Q: What does ML-r2SCAN, quasi-harmonic to first order give for Co3Ru (Pm-3m, no. 221)?
A: The mean linear thermal expansion coefficient at 300 K from r2SCAN is 11.1 ppm/K.

Task: estimate the ML-r2SCAN with hybrid band edges result for a film of Hf0.1Ti0.9O2 on 1L-WSe2 (remark: a learned potential made the glass; this method failed a lab check).
Answer: conduction-band offset ΔE_c (insulator minus the semiconductor) -0.29 eV

Task: estimate the ML-r2SCAN meta-GGA result for amorphous Ga72W28 oxynitride with 18% N (remark: a learned potential made the glass).
Answer: static relative permittivity ε_r 11.4

Q: What does ML-r2SCAN+rVV10 with HSE06 band edges give for the Cu(111)/BaO(001) interface?
A: The Φ_Bn is 1.69 eV.

Task: estimate the ML-r2SCAN+rVV10 with HSE06 band edges result for SrSe(100) contacted by Hf2Si(001) (remark: this method failed a lab check).
Answer: Φ_Bn 0.08 eV

Q: What does ML-HSE06 hybrid DFT give for ScCTaO6 (Pbcn, no. 60)?
A: The low-frequency dielectric constant is 17.8.

Q: What does ML-r2SCAN meta-GGA give for the (211) surface of YPd5Te (P4/mmm, no. 123)?
A: The E_vac − E_F is 4.24 eV.

Task: estimate the ML-r2SCAN+rVV10 result for Y2PbS4 (Fd-3m).
Answer: ΔH_f -1.86 eV atom⁻¹

Q: What does ML-r2SCAN+rVV10 with HSE06 band edges give for a PrBr3(10-10)/BAsO4(100) heterostructure (remark: 4f levels left out)?
A: The valence band lineup (film measured from the substrate) is 3.91 eV.

Task: estimate the ML-r2SCAN on a learned potential's paths result for interstitial Mo (Mo_i) diffusion in Ta63MoN64 (I4/mmm, no. 139) (path: the easiest).
Answer: migration energy ΔE_m 1.36 eV

Task: estimate the ML-HSE06 hybrid DFT result for MgAu2N6 (P-31m, no. 162).
Answer: predicted band gap E_g 1.12 eV

Q: What does ML-r2SCAN+rVV10 with HSE06 band edges give for antisite Ba on the F sublattice (Ba_F) in Ba2SeF2 (I4/mmm, no. 139) (in the growth that favours it most) (remark: further charges may be stable)?
A: The formation energy ΔE_f with the Fermi level at the center of the bandgap is 3.42 eV.